Estimated by a model fitted to DFT

* Ti (P63/mmc), vacancy-assisted P on Ti sites (with V_Ti), hcp: ML-predicted r2SCAN rate-limiting migration barrier 1.18 eV
* GeO2, +5 state of interstitial As atoms, α-quartz: ML-estimated r2SCAN migration barrier 1.38 eV
* ZrO2 (P21/c), As_O-V_O pair in charge state -1, monoclinic: surrogate r2SCAN migration barrier 2.86 eV
* Ag (Fm-3m), interstitially diffusing F, fcc: estimated r2SCAN migration barrier 0.33 eV
* TiO2, Ba interstitial carrying total charge +2, anatase: estimated r2SCAN migration enthalpy 1.07 eV
* HfO2 (P21/c), interstitial N in charge state -1, monoclinic: ML-predicted HSE06 energy barrier for diffusion (excluding formation) 2.1 eV
* ZnSe, Pt in interstitial configuration [+2], zinc-blende: ML-HSE06 hopping barrier for long-range diffusion 0.83 eV
* Ru, As substituting Ru and migrating via a Ru vacancy, hcp: estimated r2SCAN energy barrier for diffusion (excluding formation) 1.98 eV
* BN (P63/mmc), K(i)(+1), hexagonal: ML-estimated HSE06 rate-limiting migration barrier 0.31 eV
* AlAs (F-43m), +1 state of interstitially diffusing Ga, zinc-blende: ML-HSE06 kinetic barrier to long-range diffusion 1.2 eV
* SiC (P63mc), vacancy-assisted In on Si sites (with V_Si) in charge state 0, 4H: estimated HSE06 migration barrier 6.24 eV
* GaSb (F-43m), interstitial Ge diffusion, zinc-blende, charge +2: ML-predicted r2SCAN migration barrier 1.07 eV
* θ-Al2O3, Fe_Al with a neighbouring V_Al in charge state -2: ML-HSE06 migration energy 2.8 eV
* bixbyite Y2O3, Ni interstitial [+1]: ML-estimated r2SCAN kinetic barrier to long-range diffusion 0.84 eV
* BAs (F-43m), Cd migration by the vacancy mechanism, zinc-blende, on B's site, paired with a vacancy of B, charge +2: surrogate r2SCAN hopping barrier for long-range diffusion 3.43 eV
* bulk 2H-MoS2, interstitial Nb, q = 0: ML-r2SCAN energy barrier for diffusion (excluding formation) 1.49 eV
* Cu2O (dicopper oxide) (#224), vanadium interstitial migration, cuprite, +3 charge state: surrogate r2SCAN migration barrier 0.79 eV